Surrogate-model predictions

According to estimated r2SCAN+rVV10, Pnma CaTiO3(001) on C2/c SrGa4O7(001) has a W_sep of 1.3 J m⁻².
According to estimated r2SCAN+rVV10, I41/amd YSi2(101) on P-6m2 TaN(10-11) has a W_sep of 3.11 J m⁻².
At the estimated r2SCAN+rVV10 level, Cmcm BaPd(010) on Im-3m V(100) shows a W_sep of 1.62 J m⁻².
At the estimated r2SCAN+rVV10 level, orthorhombic Fe3Al2Si4 (010) on a cubic trinickel silicide (110) substrate shows a W_sep of 4.91 J m⁻².
At the estimated r2SCAN+rVV10 level, tetragonal zirconia (001) on an orthorhombic cadmium diphosphide (010) substrate shows a W_sep of 0.57 J m⁻².
At the estimated r2SCAN+rVV10 level, cubic scandium monoselenide (100) on a hexagonal Pt2Si3 (10-10) substrate shows a W_sep of 1.69 J m⁻².
According to estimated r2SCAN+rVV10, Fd-3m MgCu2(111) on R3m MoS2(0001) (remark: this method failed a lab check: work of separation) has a W_sep of 0.95 J m⁻².
At the estimated r2SCAN+rVV10 level, Pnma CoB(110) on R-3m PdCoO2(01-15) shows a W_sep of 3.3 J m⁻².
At the estimated r2SCAN+rVV10 level, hexagonal strontium (10-11) on a hexagonal Pd2Ge (10-10) substrate shows a W_sep of 2.17 J m⁻².
At the estimated r2SCAN+rVV10 level, Fm-3m LaP(100) on Fm-3m CoO(100) shows a W_sep of 1.02 J m⁻².
According to estimated r2SCAN+rVV10, tetragonal cobalt distannide (101) on a cubic silver phosphate (110) substrate (remark: this method failed a lab check: work of separation) has a W_sep of 1.45 J m⁻².
According to estimated r2SCAN+rVV10, cubic SiGe (110) on a tetragonal barium titanate (100) substrate has a W_sep of 1.07 J m⁻².
At the estimated r2SCAN+rVV10 level, cubic YbHg (110) on a cubic cesium auride (110) substrate (remark: this method failed a lab check: work of separation) shows a W_sep of 1.08 J m⁻².
According to estimated r2SCAN+rVV10, hexagonal nickel nitride (0001) on a cubic TiW (111) [bcc (111)] substrate has a W_sep of 5.89 J m⁻².
At the estimated r2SCAN+rVV10 level, orthorhombic Cu2SnTe3 (010) on a cubic cadmium sulfide (100) substrate (remark: this method failed a lab check: work of separation) shows a W_sep of 0.73 J m⁻².
At the estimated r2SCAN+rVV10 level, hexagonal hafnium (0001) on an orthorhombic chrome carbide (101) substrate shows a W_sep of 5 J m⁻².